Machine-learning estimates, not calculations

a film of C2/m TaAs2(10-1) on P63/mmc Ti3SiC2(0001) was studied in ML-predicted r²SCAN+rVV10, where its work of separation equals 3.42 J/m^2. Within ML-predicted r²SCAN+rVV10, the Ru(0001)/lithium niobate-structured LiTaO3(11−20) interface (remark: this method failed a lab check: a work of adhesion's change between two substrates) is found to have a work of separation of 1.6 J/m^2. Within ML-predicted r²SCAN+rVV10, Pm-3m Ni3Si(110) on P42/mnm V8N(100) is found to have a work of separation of 5.53 J/m^2. Within ML-predicted r²SCAN+rVV10, a film of P6/mmm CoSn(10-10) on Pm-3m ThRh3(100) is found to have a work of separation of 3.94 J/m^2.